At the ML-r2SCAN+rVV10 and r2SCAN level, KSmSe$_{2}$ [R$\bar{3}$m] shows a m* (hole polaron) of 1.00 m_0.